A fitted model's guesses for possibly hypothetical materials (not calculations)

Calculations on 83SiO<sub>2</sub>·11.1Al<sub>2</sub>O<sub>3</sub>·5.8La<sub>2</sub>O<sub>3</sub> glass with ML-r²SCAN (remark: a learned potential made the glass) yield a formation energy of -3.0 eV/atom.

With ML-r²SCAN+rVV10, we obtain for the CoSi<sub>2</sub>(111)/1L-BiOI junction a unrelaxed work of separation of 0.3 J/m².

With ML-r²SCAN, we obtain for dilute-limit Sn incorporation in fcc platinum a heat of solution from its element of -1.4 eV.

With ML-r²SCAN+rVV10, we obtain for Tl2InGaTe4 (space group I-42m) a shear modulus of 15 GPa.

With ML-HSE06, we obtain for ReCaKO<sub>5</sub> (space group No. 129) an estimated band gap of 3.4 eV.

With ML-r²SCAN with HSE06's shift, we obtain for Si<sub>0.87</sub>B<sub>0.08</sub>Sc<sub>0.05</sub>O<sub>1.793</sub>N<sub>0.094</sub> glass (remark: a learned potential made the glass; this method failed a lab check) an estimated Tauc gap of 6.4 eV.

With ML-HSE06, we obtain for Cu<sub>2</sub>BaSe<sub>2</sub> (space group No. 166) an estimated band gap of 1.5 eV.

Calculations on the a-SiO<sub>2</sub>/a-HfO<sub>2</sub> interface with Zr–Sr oxide interlayer (cation ratio 75:25) with ML-r²SCAN (remark: a learned potential made the glass; this method failed a lab check; the HfO2 is largely crystalline) yield a threshold shift of -0.42 V.

With ML-r²SCAN with HSE06 band edges, we obtain for a hydrogen interstitial in alpha-magnesium sesquicarbide (in the growth environment that most promotes this defect) (remark: further charges may be stable) a formation energy with Fermi level in mid gap of 1.6 eV.

Calculations on Si<sub>0.62</sub>Y<sub>0.32</sub>Ti<sub>0.06</sub>O<sub>0.978</sub>N<sub>0.575</sub> glass with ML-r²SCAN (remark: a learned potential made the glass) yield a formation energy of -2.5 eV/atom.

With ML-HSE06, we obtain for Li3CuAl2O4F2 (space group P63/mmc) an estimated band gap of 4.0 eV.

Calculations on Zr<sub>3</sub>Ca<sub>5</sub>Si<sub>7</sub>TeO<sub>28</sub> (space group No. 10) with ML-r²SCAN yield an electronic permittivity by r2SCAN of 3.2.